Properties predicted by machine learning for possibly hypothetical materials (not first-principles results).

compound, symmetry, case, functional, result
RbKLiAs, P-3m1, -, ML-r2SCAN+rVV10, hole effective mass m_h* 3.3 m_0
PbF₂(110)–Ta(110) interface, -, -, ML-r2SCAN+rVV10 with HSE06 band edges, barrier height Φ_Bn 2.19 eV
Zr, P6/mmm, dilute B solute, ML-DFT-r2SCAN, solution energy E_sol (elemental solute reference) 0.11 eV
Sm₂MgSe₃S, No. 9, -, ML-DFT-r2SCAN, modulus of rigidity (G) 33.9 GPa